Calculated results with some random noise added

| Formula | Space group | System | Functional | Remark | Result |
|---|---|---|---|---|---|
| bixbyite Y2O3 | - | F on O's site next to N on O's site | approximate HSE06 | - | binding energy (positive if they attract) (F_O(+1) + N_O(+2) → F_O–N_O(+3)) -0.54 eV |
| m-ZrO2 | - | interstitial O next to interstitial O | approximate HSE06 | - | binding energy (positive if they attract) (Fermi level at the host's own trapped hole's level) -1.14 eV |
| diamond cubic Si | Fd-3m | nearest-neighbor pair of Te replacing a Si atom and Bi in place of one Si atom | approximate HSE06 | - | stabilization energy of the pair in Bi_Si(+1) + Te_Si(0) → Bi_Si–Te_Si(+1) 0.92 eV |
| polar orthorhombic HfO2 | - | Sc on Hf's site next to Zr on Hf's site | approximate HSE06 | - | +1/0 charge-state transition energy above the VBM -0.06 eV |
| beta-Ga2O3 | C2/m | substitutional C on the O site directly beside Mg on the Ga sublattice | approximate HSE06 | the host may rearrange around C_O–Mg_Ga(+1); the host may rearrange around C_O(+2) | binding energy for C_O(+2) + Mg_Ga(-1) → C_O–Mg_Ga(+1) 1.19 eV |
| α-Al2O3 | - | Mg on Al's site next to N on O's site | approximate HSE06 | - | pair binding energy at total charge +2 1.63 eV |
| wurtzite AlN | - | interstitial hydrogen beside gallium at an aluminum site | approximate HSE06 | - | binding energy of the neutral pair 0.02 eV |